Machine-learning estimates, not calculations

niobium carbide (110) (rock salt type)/titanium nitride (001) interface
functional: ML-r²SCAN+rVV10
remark: this method has passed no lab check, and failed one on pairs that react
interfacial work of separation: 2.8 J m⁻²

cobalt distannide (101)/YNi2(100)
functional: ML-r²SCAN+rVV10
interfacial work of separation: 2.6 J m⁻²

Ti2AlC(0001)/vanadium pentoxide (001)
functional: ML-r²SCAN+rVV10
remark: this method failed a lab check: work of separation
interfacial work of separation: 4.9 J m⁻²

tetragonal molybdenum dioxide (101)/HfIr3(111)
functional: ML-r²SCAN+rVV10
interfacial work of separation: 3.3 J m⁻²

Ca3VN3(100)/GST(0001)
functional: ML-r²SCAN+rVV10
interfacial work of separation: 0.8 J m⁻²

yttrium antimonide (100)/KErTe2(10-11)
functional: ML-r²SCAN+rVV10
remark: this method failed a lab check: work of separation
interfacial work of separation: 0.4 J m⁻²

ErMg(111)/PrMg2(111)
functional: ML-r²SCAN+rVV10
interfacial work of separation: 2 J m⁻²

TaN-terminated ditantalum nitride (11−21) (ε-Fe2N type)/zirconium(0001) interface
functional: ML-r²SCAN+rVV10
remark: this method has passed no lab check, and failed one on pairs that react
interfacial work of separation: 4.4 J m⁻²

palladium monosilicide (011)/Ag3PSe4(110)
functional: ML-r²SCAN+rVV10
remark: this method failed a lab check: work of separation
interfacial work of separation: 1.1 J m⁻²

Mg3NF3(100)/Rb2P3(001)
functional: ML-r²SCAN+rVV10
interfacial work of separation: 0.4 J m⁻²

orthorhombic bismuth vanadate (010)/t-HfO2(001)
functional: ML-r²SCAN+rVV10
interfacial work of separation: 1.5 J m⁻²

dititanium nitride (210)/TiRu(110)
functional: ML-r²SCAN+rVV10
interfacial work of separation: 4 J m⁻²

Pm-3n Mo3Ga(100) on Pm-3m ZrRu(110)
functional: ML-r²SCAN+rVV10
interfacial work of separation: 4 J m⁻²

zirconium dodecaboride (100)/zinc diphosphide (001)
functional: ML-r²SCAN+rVV10
remark: this method failed a lab check: work of separation
interfacial work of separation: 2.3 J m⁻²

Sb2Te(0001)/zirconium disilicide (021)
functional: ML-r²SCAN+rVV10
interfacial work of separation: 0.8 J m⁻²

C-terminated Ti3AlC(111) (antiperovskite type)/CuPd(110) interface
functional: ML-r²SCAN+rVV10
remark: this method has passed no lab check, and failed one on pairs that react
interfacial work of separation: 3.8 J m⁻²

zirconium monotelluride (10-10)/barium carbonate (101)
functional: ML-r²SCAN+rVV10
remark: this method failed a lab check: work of separation
interfacial work of separation: 0.3 J m⁻²

pentatitanium trisilicide (0001)/BaAgP(0001)
functional: ML-r²SCAN+rVV10
remark: this method failed a lab check: work of separation
interfacial work of separation: 1.7 J m⁻²

Ti2InN(0001)/titanium hydride (101)
functional: ML-r²SCAN+rVV10
interfacial work of separation: 4 J m⁻²

Pm-3m Ti3InN(111) on R-3m RbDyO2(0001)
functional: ML-r²SCAN+rVV10
remark: this method failed a lab check: work of separation
interfacial work of separation: 0.5 J m⁻²

iridium(100)/strontium sulfide (100)
functional: ML-r²SCAN+rVV10
remark: this method failed a lab check: work of separation
interfacial work of separation: 1.6 J m⁻²

zirconium monotelluride (10-11)/rubidium selenide (111)
functional: ML-r²SCAN+rVV10
remark: this method failed a lab check: work of separation
interfacial work of separation: 0.7 J m⁻²

diiridium phosphide (110)/magnesium aluminate (110)
functional: ML-r²SCAN+rVV10
remark: this method failed a lab check: work of separation
interfacial work of separation: 1.5 J m⁻²

P63/mmc C(0001) on I-42d CaGeN2(110)
functional: ML-r²SCAN+rVV10
remark: this method failed a lab check: work of separation
interfacial work of separation: 0.4 J m⁻²